A fitted model's guesses for materials that may not exist (not calculations)

We ran an ML model of the study of adsorption in HSE06 (starting from r²SCAN's structures) on a Cu5Zn3Te(010) slab (space group Cmcm, #63) and found that its fluorine adsorption energy calculated with the HSE06 hybrid functional is 0.56 eV.
When a GeCr2(100) slab (space group Fd-3m, #227) is calculated with ML-RPBE, the Cl adsorption energy (RPBE) is -1.45 eV.
When a Hf3B7(211) slab (space group Im-3m, #229) is calculated with ML-r²SCAN, the DFT-r2SCAN H2O adsorption energy is -1.28 eV.
We ran ML-r²SCAN on a Zr3Ga8In(0001) slab (space group R3m, #160) and found that its r²SCAN adsorption energy of H is -0.02 eV.